Machine-learning estimates for real and hypothetical materials

## Be2Si2AsP3 (space group C2), Ge_P, defect formation energy minimized over growth conditions
ML-r²SCAN with HSE06 band edges results
remark: further charges may be stable
defect formation energy E^f for a mid-gap Fermi level: 1.18 eV